Values estimated by a neural network for known or invented materials (not first-principles results)

According to ML-HSE06, Sc on Ti's site in CaSc2TiO6 [R3] (remark: further charges may be stable) has a transition level above valence band (+1/0) of 0.46 eV.
According to ML-r2SCAN with HSE06 band edges, an O interstitial in trigonal Lu2O2S [P-3m1, #164] (remark: further charges may be stable) has a transition level above valence band (+1/0) of 0.19 eV.